Estimates, from a fitted model

Columns: ML-estimated energy gap [eV]; ML-estimated room-temperature thermal conductivity [W/(m K)]; ML-estimated shear modulus [GPa]
AuCl3K: 1.7 0.79 6.5
MnSeS: 1.7 2.70 33.6
Ba$_3$MnZnS$_6$: 2.5 0.99 25.2
Na$_4$GaFe$_3$O$_8$ (R$\bar{3}$m): 2.2 4.59 57
H9PdS7Cl2: 2.3 2.15 6.5
Sr$_{0.12}$Pb$_{0.88}$Se: 0.50 0.92 25.9
SrMgBiF: 1.0 2.17 26.5
Ca2FeSe3Br: 1.2 1.48 17.0
Ho$_3$InS$_6$: 2.1 1.50 31.7
O$_{0.6}$Pr$_2$Se$_{2.4}$: 2.1 1.67 32.9
BiV$_3$O$_9$: 2.1 1.59 30.3
LiBiSe2: 0.21 0.81 21.0
TbSbSeSO: 0.9 1.45 29.3
Ba$_{0.49}$Sr$_{1.51}$ZnWO$_6$: 3.6 2.19 58
NdScTe$_3$: 0.48 1.01 26.5
In$_{0.96}$Ga$_{0.04}$P: 1.4 24.3 34.0
K2Mn3Se4: 2.3 1.68 12.2
Tl$_{0.075}$Na$_{0.425}$GePb$_{1.75}$S$_4$: 2.0 0.58 15.7
Ga$_{11}$Ag$_5$P$_6$Se$_{10}$: 1.7 1.38 27.9
K$_2$Cd$_3$I$_8$ (Cm): 3.2 0.375 5.8
NaSbF$_{5.4}$Cl$_{0.6}$: 4.0 1.81 8.6
Sr$_{0.1}$Ba$_{0.9}$CaTa$_2$O$_7$: 3.9 1.60 73
Li$_6$AsS$_5$Br: 2.8 1.53 15.5
Rb2Pd2Cd3O8: 1.6 2.25 33.7
Cs$_{10}$Tl$_2$Se$_3$Cl$_{28}$: 2.5 0.426 5.8
KSb(SeO$_4$)$_2$: 4.0 2.16 17.3
Ba$_2$InLaTe$_5$: 1.4 0.56 16.6
BiBr$_3$Cs: 1.7 0.294 7.4
KBaCO$_3$F: 6.3 1.37 19.8
Zr$_{0.99}$Co$_{0.01}$O$_2$: 5.2 7.7 95
Cd$_{0.75}$Zn$_{0.25}$Se: 1.8 3.36 18.0
Gd3.15Sc0.85S6: 1.8 1.24 37.0